crystal, functional, remark, CBO (ZnS0.375Te0.625 relative to In0.3125Ga0.6875As0.75Sb0.25) [eV]
In0.3125Ga0.6875As0.75Sb0.25/ZnS0.375Te0.625 heterojunction grown on InP(001), ML-HSE06 with spin–orbit coupling, this method failed a lab check, 0.77